Machine-learning estimates for materials that may not exist (not simulated directly)

1. Sb2Te2S in R-3m, No. 166, T/K = 300: ML-r2SCAN+rVV10 frequency below which heat is carried (90%) 108 cm-1
2. BePtTeO6 in P-31c, at 300 K: ML-DFT-r2SCAN frequency below which heat is carried (90%) 180 cm-1
3. caesium tetrachlorocuprate in P4/mmm, No. 123, T/K = 300: ML-r2SCAN+rVV10 frequency below which heat is carried (90%) 66.8 cm-1
4. AlF3 in R-3c, at 300 K: ML-DFT-r2SCAN frequency below which heat is carried (90%) 393 cm-1
5. CdCrO4 in Cmcm, at 300 K: ML-DFT-r2SCAN frequency below which heat is carried (90%) 136 cm-1
6. MgCr6Se8O8 in P2, No. 3, T/K = 300: ML-r2SCAN+U frequency below which heat is carried (90%) 123 cm-1
7. ordered Ga0.2Al0.8P in Cmc21, No. 36, T/K = 300: ML-r2SCAN+rVV10 frequency below which heat is carried (90%) 167 cm-1
8. double perovskite Ba2GdSbO6, T/K = 300: ML-r2SCAN+U frequency below which heat is carried (90%) 249 cm-1